Ti10Sb7 in P321; ML-r2SCAN; plasma energy ħω_p 1.6 eV
silver titanium sulfide (Ag3Ti3S8) in No. 166, (10-11) face; ML-r2SCAN; specific surface energy 0.4 J/m²
monolayer α-In2Se3 (tetrahedral In down) on As(01-12); ML-r2SCAN+rVV10; work of adhesion W_adh for rigid separation 0.3 J/m²
amorphous Si45Al31Y24 oxide; an ML model of a learned potential; ρ_mass 3.2 g cm⁻³